ML estimates for real and hypothetical materials (not calculations)

We ran ML-r2SCAN+rVV10 on a dilute Zn impurity in carbon (P6₃/mmc, hexagonal) and found that its impurity solution energy relative to its pure element is 6.96 eV.

We ran ML-r2SCAN and r2SCAN+rVV10 on Ga₂H₂SSe₃ (P2₁/c, monoclinic) and found that its εs is 7.0.

When amorphous Fe54P46 is calculated with ML-r2SCAN (remark: a learned potential made the glass), the density ρ is 6.03 g/cm^3.

When Ga₂Se₄Te (I4/m, tetragonal) is calculated with ML-r2SCAN+rVV10, the shear modulus of elasticity is 24.4 GPa.

We ran ML-r2SCAN, quasi-harmonic to first order on Rh₈Se₄Ta (I4̄3m, cubic) and found that its average linear CTE at 300 K (r2SCAN) is 9.3 ppm/K.

When Mn2InTaO6 (R3) is calculated with ML-r2SCAN+U, the enthalpy of formation is -2.43 eV per atom.

We ran ML-RPBE on the (311) surface of La12Cr8C3N21 (Cmcm) and found that its N adsorption energy (RPBE) is -0.61 eV.

When Pm-3m SrMg(100) on P21/m V2O5(001) is calculated with ML-r2SCAN+rVV10 with HSE06 band edges (remark: this method failed a lab check), the n-SBH is 0.21 eV.

We ran ML-r2SCAN and HSE06 on CsTh2Nb3SnO13 (C2/c) and found that its high-frequency dielectric constant ε∞ is 4.11.

When Mo3Si4 (R-3) is calculated with ML-r2SCAN, the orientation-averaged linear expansion coefficient α(300 K) is 7.0 ppm/K.

When Cu3Sb on amorphous HfO2 is calculated with ML-r2SCAN (remark: a learned potential made the glass; this method failed a lab check), the gate electrode EWF is 4.33 eV.

When the (010) face of Mn₂RhSe₄ (Cm, monoclinic) is calculated with ML-r2SCAN+rVV10, the surface formation energy is 0.78 J/m².